Estimated by a model fitted to DFT

estimated HSE06 gives the first-neighbour pair formed by a single Te atom replacing C and C at an interstitial site in 4H-SiC [P63mc] a binding energy (positive if they attract) (Te_C(+2) + C_i(0) → Te_C–C_i(+2)) of 0.15 eV.
surrogate HSE06 gives strontium substituting for hafnium paired with tungsten substituting for hafnium in polar orthorhombic HfO2 a E_B (neutral) of 5.13 eV.
ML-estimated HSE06 gives interstitial Cr next to interstitial H in diamond cubic Si [Fd-3m] a binding energy (positive if they attract) (Fermi level at mid-gap) of 1.16 eV.
ML-HSE06 gives substitutional Fe on the Al site next to substitutional Na on the Al site in α-Al2O3 a fixed-charge binding energy (q = +1) of 0.94 eV.